Surrogate-model predictions

| Crystal | Symmetry | Case | Method | Result |
|---|---|---|---|---|
| β-Ga2O3 | C2/m | first-neighbour pair formed by Ba on the Ga sublattice and N substituting for O | ML-HSE06 | binding energy (positive if they attract) (Ba_Ga(-1) + N_O(0) → Ba_Ga–N_O(-1)) -0.33 eV |
| monoclinic HfO2 | - | P substituting for Hf immediately neighbouring a single Ta atom replacing Hf | ML-estimated HSE06 | pair binding energy (P_Hf(-3) + Ta_Hf(0) → P_Hf–Ta_Hf(-3)) 0.45 eV |